Machine-learning estimates, not calculations

{"compound": "P63/mmc AuSn(10-10) on Pnma CaTiO3(010)", "method": "ML-estimated r2SCAN+rVV10", "remark": "this method failed a lab check: work of separation", "work per unit area to separate the interface into two free surfaces [J/m^2]": 0.64}
{"compound": "Sm(0001) (P63/mmc)/Al2O3(0001) (R-3c)", "method": "ML-estimated r2SCAN+rVV10", "remark": "this method failed a lab check: work of separation", "work per unit area to separate the interface into two free surfaces [J/m^2]": 1.86}
{"compound": "LaH2(110) (Fm-3m)/PbTiO3(100) (P4mm)", "method": "ML-estimated r2SCAN+rVV10", "remark": "this method failed a lab check: work of separation", "work per unit area to separate the interface into two free surfaces [J/m^2]": 2.1}
{"compound": "TaO2(100) (P42/mnm)/MoP(0001) (P-6m2)", "method": "ML-estimated r2SCAN+rVV10", "work per unit area to separate the interface into two free surfaces [J/m^2]": 3.18}
{"compound": "TaRu(101) (P4/mmm)/Au(111) (Fm-3m)", "method": "ML-estimated r2SCAN+rVV10", "work per unit area to separate the interface into two free surfaces [J/m^2]": 3.44}
{"compound": "Pd2Ge(10-10) (P-62m)/LuTaO4(11-1) (P2/c)", "method": "ML-estimated r2SCAN+rVV10", "remark": "this method failed a lab check: work of separation", "work per unit area to separate the interface into two free surfaces [J/m^2]": 0.82}
{"compound": "SiO2(100) (P43212)/Bi2Se3(0001) (R-3m)", "method": "ML-estimated r2SCAN+rVV10", "work per unit area to separate the interface into two free surfaces [J/m^2]": 0.8}
{"compound": "YCo5(10-10) (P6/mmm)/AlF3(01-12) (R-3c)", "method": "ML-estimated r2SCAN+rVV10", "remark": "this method failed a lab check: work of separation", "work per unit area to separate the interface into two free surfaces [J/m^2]": 1.02}
{"compound": "Ni3Si(110) (Pm-3m)/Ba2SnO4(001) (I4/mmm)", "method": "ML-estimated r2SCAN+rVV10", "remark": "this method failed a lab check: work of separation", "work per unit area to separate the interface into two free surfaces [J/m^2]": 1.56}
{"compound": "TiGe2(001) (Fddd)/GaF3(0001) (R-3c)", "method": "ML-estimated r2SCAN+rVV10", "remark": "this method failed a lab check: work of separation", "work per unit area to separate the interface into two free surfaces [J/m^2]": 1.62}
{"compound": "YbSi2(10-11) (P6/mmm)/CdBr2(0001) (P63mc) [4H polytype]", "method": "ML-estimated r2SCAN+rVV10", "remark": "this method failed a lab check: work of separation", "work per unit area to separate the interface into two free surfaces [J/m^2]": 0.35}
{"compound": "I4/mcm Ta2Si(211) on R-3m RbNdS2(10-14)", "method": "ML-estimated r2SCAN+rVV10", "remark": "this method failed a lab check: work of separation", "work per unit area to separate the interface into two free surfaces [J/m^2]": 1.18}
{"compound": "LuIr2(110) (Fd-3m)/ScSe(100) (Fm-3m)", "method": "ML-estimated r2SCAN+rVV10", "work per unit area to separate the interface into two free surfaces [J/m^2]": 3}
{"compound": "Cu3Au(100) (Pm-3m)/Co2MnGa(100) (Fm-3m)", "method": "ML-estimated r2SCAN+rVV10", "work per unit area to separate the interface into two free surfaces [J/m^2]": 3.7}
{"compound": "MgCu2(111) (Fd-3m)/Ni2In3(01-11) (P-3m1)", "method": "ML-estimated r2SCAN+rVV10", "work per unit area to separate the interface into two free surfaces [J/m^2]": 2.38}
{"compound": "Im-3m Na(100) on Cmcm VB(111)", "method": "ML-estimated r2SCAN+rVV10", "work per unit area to separate the interface into two free surfaces [J/m^2]": 1.23}